# Values estimated by a neural network for known or invented materials (not calculations)

We ran an ML model of a dielectric-dependent hybrid with spin–orbit coupling on the junction between lanthanum gallate and sodium tantalate, (001) orientation, at the in-plane lattice constant of KNbO₃ (remark: this method failed a lab check) and found that its conduction band offset ΔE_c (positive if lower in the first layer) is -1.5 eV.
We ran ML-r2SCAN meta-GGA on the (112) surface of CaAg2B2F12 (space group Cm) and found that its ionization energy is 8.7 eV.
We ran ML-r2SCAN+rVV10 with HSE06 band edges on ruthenium aluminide (110) on a germanium dioxide (0001) (quartz type) substrate and found that its φ_Bn is 0.5 eV.
We ran ML-HSE06 hybrid DFT on glassy Al₀.₅₇La₀.₂₂Si₀.₂₁O₁.₆ (remark: a learned potential made the glass) and found that its predicted band gap including tail states is 5.5 eV.